Machine-learning estimates, not calculations

{"formula": "cubic Y2O3", "case": "nearest-neighbor pair of substitutional gallium on the yttrium sublattice and carbon on the oxygen site", "xc": "ML-HSE06", "remark": "shallow levels aren't counted", "ε(+4/+2) measured down from the conduction band edge [eV]": 2.97}
{"formula": "3C-SiC", "case": "Mn atom at an interstitial site [0]", "xc": "estimated HSE06", "long-range migration barrier [eV]": 2.35}
{"formula": "β-Si3N4", "case": "complex of Li replacing a Si atom and Si substituting for N", "xc": "ML-predicted HSE06", "remark": "shallow levels aren't counted", "+3/+2 level, VBM-referenced [eV]": 0.63}
{"formula": "α-quartz SiO2", "sg": "P3221", "case": "complex of C on the Si sublattice and the Cr_i defect at nearest-neighbour separation", "xc": "ML-HSE06", "remark": "shallow levels aren't counted", "transition level above valence band (-1/-2) [eV]": 7.29}
{"formula": "Ge", "sg": "Fd-3m", "case": "Cr on Ge moving with a neighbouring V_Ge [0], diamond-cubic", "xc": "ML-estimated r2SCAN", "migration barrier [eV]": 1.18}
{"formula": "c-Si", "case": "interstitial Cr next to interstitial Si", "xc": "ML-estimated HSE06", "binding energy (positive if they attract) (Cr_i(+1) + Si_i(-1) → Cr_i–Si_i(0)) [eV]": 2.24}
{"formula": "bulk 2H-MoS2", "case": "W_i with charge +2", "xc": "ML-predicted r2SCAN", "activation energy for migration [eV]": 1.47}
{"formula": "zinc-blende ZnS", "sg": "F-43m", "case": "C_S-N_i pair", "xc": "ML-estimated HSE06", "energy released by the reaction C_S(0) + N_i(0) → C_S–N_i(0) [eV]": 2.41}
{"formula": "wurtzite GaN", "case": "complex of O replacing a N atom and an extra, interstitial Cu atom", "xc": "ML-HSE06", "remark": "shallow levels aren't counted", "+2/0 level, VBM-referenced [eV]": 2.37}
{"formula": "C", "sg": "Fd-3m", "case": "As on C's site next to Ba on C's site", "xc": "ML-estimated HSE06", "binding energy of the -1 complex [eV]": 2.09}
{"formula": "Al2O3", "case": "+3 state of Sc(i), θ-phase", "xc": "estimated r2SCAN", "migration barrier [eV]": 1.16}
{"formula": "bixbyite In2O3", "case": "Ge_In-P_In complex", "xc": "surrogate HSE06", "defect-pair binding energy for Ge_In(+1) + P_In(+2) → Ge_In–P_In(+3) [eV]": -0.09}
{"formula": "bulk 2H-WSe2", "case": "nearest-neighbour configuration of Sb on the W sublattice and O substituting for Se", "xc": "ML-predicted HSE06", "neutral-state association energy [eV]": 0.22}
{"formula": "zinc-blende CdTe", "case": "O replacing a Te atom next to a Ni atom at an interstitial site", "xc": "ML-HSE06", "complex binding energy for total charge +1 [eV]": 0.24}
{"formula": "zinc-blende AlAs", "case": "Ga substituting Al and migrating via a Al vacancy in charge state -3", "xc": "ML-predicted r2SCAN", "hopping barrier for long-range diffusion [eV]": 1.92}
{"formula": "tetragonal ZrO2", "case": "Sc atom at an interstitial site in the +3 charge state", "xc": "ML-predicted r2SCAN", "long-range migration barrier [eV]": 2.34}
{"formula": "hafnon (HfSiO4)", "case": "nearest-neighbor pair of a Sr_Hf substitution and Sn replacing a Si atom", "xc": "ML-HSE06", "binding energy for all-neutral constituents [eV]": 0.16}
{"formula": "wurtzite AlN", "case": "complex of Zn replacing an Al atom and an extra, interstitial Mn atom", "xc": "ML-HSE06", "energy released by the reaction Zn_Al(-1) + Mn_i(+2) → Zn_Al–Mn_i(+1) [eV]": 1.69}
{"formula": "InGaZnO4", "sg": "P2/m", "case": "Re substituting for In in the first coordination shell of substitutional Be on the In site, an ordered alloy", "xc": "ML-estimated HSE06", "fixed-charge binding energy for Be_In(-1) + Re_In(+3) → Be_In–Re_In(+2) [eV]": 1.32}
{"formula": "monoclinic HfO2", "sg": "P21/c", "case": "1NN complex of one Cu atom in place of a host Hf atom with one Nb atom in place of a host Hf atom", "xc": "ML-HSE06", "stabilization energy of the pair in Cu_Hf(-3) + Nb_Hf(-1) → Cu_Hf–Nb_Hf(-4) [eV]": -0.41}
{"formula": "cubic Sc2O3", "case": "N_O-Cr_i pair", "xc": "ML-estimated HSE06", "remark": "shallow levels aren't counted", "+1/0 thermodynamic level (from VBM) [eV]": 3.65}
{"formula": "zinc-blende ZnSe", "case": "C_Se-Mg_Zn pair", "xc": "ML-predicted HSE06", "binding energy when E_F lies at the conduction band's bottom [eV]": 0.19}
{"formula": "zircon-type ZrSiO4", "case": "single Na atom replacing Zr and the Ti-on-Zr substitution on neighbouring sites", "xc": "ML-HSE06", "remark": "shallow levels aren't counted", "ε(-3/-4) above the valence band maximum [eV]": 5.05}
{"formula": "zinc-blende GaP", "case": "Mg on Ga's site next to Sr on Ga's site", "xc": "estimated HSE06", "E_B (neutral) [eV]": 0.53}
{"formula": "zinc-blende ZnTe", "case": "interstitially diffusing W in the +3 charge state", "xc": "surrogate r2SCAN", "migration barrier [eV]": 1.51}
{"formula": "rhombohedral LaAlO3", "case": "complex of Al in place of one La atom and the Al vacancy", "xc": "surrogate HSE06", "remark": "shallow levels aren't counted", "transition level above valence band (-1/-3) [eV]": 1.18}
{"formula": "MgO", "sg": "Fm-3m", "case": "first-neighbour pair formed by the Br_O substitutional defect and the Sc_Mg substitutional defect", "xc": "ML-estimated HSE06", "remark": "shallow levels aren't counted", "depth of the +1/0 level below the CBM [eV]": 0.8}
{"formula": "β-Ga2O3", "sg": "C2/m", "case": "one Ni atom in place of a host Ga atom adjacent to an empty Ga lattice site", "xc": "ML-predicted HSE06", "binding energy of the complex formed via Ni_Ga(-1) + v_Ga(-3) → Ni_Ga–v_Ga(-4) [eV]": -0.82}
{"formula": "bulk hexagonal BN", "case": "Cu_B-Na_i pair", "xc": "ML-estimated HSE06", "remark": "shallow levels aren't counted", "distance of the +1/0 level below the conduction band [eV]": 5.04}
{"formula": "zinc-blende SiGe", "case": "1NN complex of a single Bi atom replacing Si with interstitial F, an ordered alloy", "xc": "surrogate HSE06", "binding energy (positive if they attract) (Fermi level at the valence band's top) [eV]": -0.17}
{"formula": "zinc-blende GaAs", "sg": "F-43m", "case": "nearest-neighbor pair of the Ga vacancy and substitutional Hf on the Ga sublattice", "xc": "estimated HSE06", "remark": "shallow levels aren't counted", "thermodynamic -1/-2 level above the valence band [eV]": 0.45}
{"formula": "Hf0.5Zr0.5O2 in hafnia's polar orthorhombic form, with Hf and Zr in alternate (001) planes", "case": "Cd_Hf substitutional defect immediately neighbouring the Ca-on-Hf substitution", "xc": "surrogate HSE06", "binding energy when E_F lies at mid-gap [eV]": -0.53}